Estimates from a network trained on simulations for possibly hypothetical materials.

[ML-r2SCAN+rVV10] C₂₆H₁₆N₈O₄ in P1̄, no. 2: estimated band gap = 2.03 eV
[ML-TASK] P5S6 in F-43m: estimated band gap = 0.87 eV